Estimates, from a fitted model

# ML-estimated Hill shear modulus [gigapascals]; ML-estimated bulk modulus [GPa]; ML-estimated average volume per atom [Å³ per atom]; ML-estimated Debye temperature [K]
Hg0.97Cd0.03Cl2 = 6.5 16.1 28 120
AlCdCuSe3 [F-43m] = 22.5 64 23 230
LaAl1.04Ni3.96 = 56 128 14.9 370
YO4 = 38.0 96 12.5 430
dinickel germanide = 49.1 178 11.6 340
rubidium strontium fluoride = 21.8 42.7 20 290
Ba3Bi2Te6 = 18.2 32.2 38 170
B2Sb = 72 95 13.8 460